Learned estimates of DFT results:

N<sub>O</sub> in triclinic MgMoO<sub>4</sub>·H<sub>2</sub>O (P-1) was studied in ML-r2SCAN with HSE06 band edges (remark: further charges may be stable), where its transition level ε(+/0) measured from the VBM equals 2.07 eV.